Output of a DFT surrogate for real and hypothetical materials (not simulated directly).

compound & symmetry & method & remark & highest zone-center phonon [cm-1] \\
\hline
La3Au3As4 & I-43d & ML-r²SCAN+rVV10 & without LO-TO splitting & 173 \\
Rb3SrTe2O8 & P-3m1 & ML-r2SCAN & without LO-TO splitting & 820 \\
VSi6Ni14Sb6 & P21/m & ML-r2SCAN & without LO-TO splitting & 402 \\
TeS3 & Pc & ML-r2SCAN & without LO-TO splitting & 492 \\
GaCoSiBO6 & Pbcm & ML-r²SCAN0 & without LO-TO splitting & 1261 \\
In2AlAs3 & I-4m2 & ML-r²SCAN+rVV10 & without LO-TO splitting & 355 \\
K2Ni3O8 & C2/m & ML-r²SCAN+U & without LO-TO splitting & 720 \\
CaCo3P4O12 & P21/c & ML-r²SCAN+U & without LO-TO splitting & 1221 \\
Cu2InYSe3S & P1 & ML-r2SCAN & without LO-TO splitting & 306 \\
Sr6Mn3MoRu2O18 & Pm & ML-r2SCAN & without LO-TO splitting & 764 \\
Y3BiO7 & P-1 & ML-r2SCAN & without LO-TO splitting & 688 \\
Na2SrBr4 & Imma & ML-r²SCAN+rVV10 & without LO-TO splitting & 191 \\
K4PdP2S8 & P-1 & ML-r²SCAN+rVV10 & without LO-TO splitting & 602 \\
Sr2LaUO6 & P21/c & ML-r2SCAN & without LO-TO splitting & 668 \\
Mg2SnS4 & P4122 & ML-r²SCAN+rVV10 & without LO-TO splitting & 379 \\
lanthanum chromite (LaCrO3) & P2_1/m & ML-r2SCAN & without LO-TO splitting & 697 \\